YZn₄P₂ (space group P4₂/mnm) / ML-DFT-r2SCAN / compression modulus 92 GPa